Surrogate-model predictions

## Pd₃Te₂(010) with a Mn₃Ga(001) overlayer
ML-estimated r2SCAN+rVV10 results
W_sep: 3.13 J m⁻²

## Pm-3n Nb3Au(100) on Pm-3m Ba3SnO(110)
ML-estimated r2SCAN+rVV10 results
W_sep: 1.53 J m⁻²

## CdZnTe₂(100) [zincblende (110)] with a LiTl(100) overlayer
ML-estimated r2SCAN+rVV10 results
remark: this method failed a lab check: work of separation
W_sep: 0.86 J m⁻²

## LaP(100) with a NbB₂(101̄1) overlayer
ML-estimated r2SCAN+rVV10 results
remark: this method failed a lab check: work of separation
W_sep: 1.98 J m⁻²

## CaNb₂O₆(010) with a LaZn(110) overlayer
ML-estimated r2SCAN+rVV10 results
remark: this method failed a lab check: work of separation
W_sep: 1.79 J m⁻²

## AlB2-type YSi₂(101̄1) with a WC(101̄0) overlayer
ML-estimated r2SCAN+rVV10 results
W_sep: 2.73 J m⁻²

## YRh₂(111) with a SrPd₅(101̄0) overlayer
ML-estimated r2SCAN+rVV10 results
W_sep: 4.04 J m⁻²

## MgO(100) with a HfW₂(110) overlayer
ML-estimated r2SCAN+rVV10 results
remark: this method failed a lab check: work of separation
W_sep: 1.52 J m⁻²

## Zr₅Te₆(101̄1) with a CoGe(001) overlayer
ML-estimated r2SCAN+rVV10 results
W_sep: 1.99 J m⁻²

## K₂Se(110) with a LiRhO₂(0001) overlayer
ML-estimated r2SCAN+rVV10 results
W_sep: 0.95 J m⁻²

## Ag(001) on a SiO₂(100) (rutile type) substrate
ML-estimated r2SCAN+rVV10 results
remark: this method failed a lab check: a work of adhesion's change between two substrates
W_sep: 0.47 J m⁻²

## Rh(111) on an YB-terminated aluminium diboride-type YB₂(112̄1) substrate
ML-estimated r2SCAN+rVV10 results
remark: this method has passed no lab check, and failed one on pairs that react
W_sep: 4.77 J m⁻²

## Ti₃Al(0001) with a RuAl(111) overlayer
ML-estimated r2SCAN+rVV10 results
W_sep: 5.22 J m⁻²

## NaCl(110) with a ZrMo₂(110) overlayer
ML-estimated r2SCAN+rVV10 results
remark: this method failed a lab check: work of separation
W_sep: 0.89 J m⁻²

## AlF₃(101̄4) with a SmRh(110) overlayer
ML-estimated r2SCAN+rVV10 results
remark: this method failed a lab check: work of separation
W_sep: 1.48 J m⁻²

## CuAu(101) with a NiGe(011) overlayer
ML-estimated r2SCAN+rVV10 results
W_sep: 2.2 J m⁻²